Estimates, from a fitted model

Columns: ML-estimated enthalpy of formation ΔH_f [eV atom⁻¹]; ML-estimated volume per atom [Å³]; ML-estimated melting point [kelvin]
CsSm: 0.08 61.6 739
BiDyAs2: -0.76 24.3 1170
F7NbSr: -3.6 13.56 887
Mo1.7Pt0.3: -0.06 15.46 2186
Au3F2: -0.45 17.23 746
NiPb: -0.04 18.41 1084
N2O3Sm4: -2.9 16.12 2085
Au2Eu: -0.75 23.2 1419
Pd16Se7: -0.24 16.38 1137
K3N3W: -0.54 20.1 1052
CoRu2: 0.07 12.79 1851
GeZr: -0.9 18.64 2258
P312 BaO6TeTi: -2.5 14.86 1739
Cu8SnTe6: -0.17 22.3 1116
CoO2Sr: -2.2 14.47 1821
Ag0.58Cd0.42: -0.08 18.27 832
Cl2NiO5S: -0.8 15.64 587
CrH2O2: -1.4 8.23 966
AuOF: -0.51 13.69 836
BrCSb: 0.47 28.6 504
TaMn1.7Sc0.3: -0.18 14.50 1875
Nd10S19: -2.1 21.8 1874
Ba3Nd4O9: -3.4 17.96 2254
Se5Sb4: -0.24 27.6 864
C2/m Cl2FeH4Te2: -0.43 18.71 527
Br5K2Pr: -2.2 32.8 866
NbAl1.91Cu0.09: -0.41 16.12 1850
Na2IrS4: -0.78 20.4 953
Cl2MoO2Rb2: -2.0 23.0 903
CdPt: -0.38 16.60 1547
Br6Rb2Se: -1.0 32.4 875
C3N: 0.19 11.20 1065